Machine-learning estimates, not calculations

Compound	Method	Work of separation [J/m²]
Nb(111) on Ni(100)	ML-estimated r²SCAN+rVV10	4.5